# Predictions of a model fitted to DFT for known or invented materials (not calculations)

Formula & Symmetry & Functional & Remark & Result \\
\hline
Hf$_3$NiHg$_2$F$_{18}$ & P$\bar{1}$, triclinic & ML-r²SCAN+U & - & predicted band gap 3.50 eV \\
C$_5$K$_7$N$_{11}$O$_6$ & P$\bar{1}$, triclinic & ML-r²SCAN+rVV10 & - & electron effective mass 18.2 m_0 \\
Ir$_2$W$_3$O$_{12}$(010) slab & Cmm2, orthorhombic & ML-RPBE & - & RPBE-calculated hydrogen adsorption energy ΔE_H* -1.06 eV \\
Fm-3m MgO(100) on Pnnm FeP2(101) & - & ML-r²SCAN+rVV10 & this method failed a lab check & work per unit area to separate the interface into two free surfaces 0.72 J/m² \\